Output of a DFT surrogate for real and hypothetical materials (not calculations):

[ML-DFT-r2SCAN] RuTaO5 (P2/m): electronic permittivity = 10.1